Surrogate-model predictions

{"formula": "PbSe(100) [Fm3̄m]/TlInTe₂(211) [I4/mcm] junction", "xc": "ML-r2SCAN+rVV10", "W_sep [J m-2]": 0.42}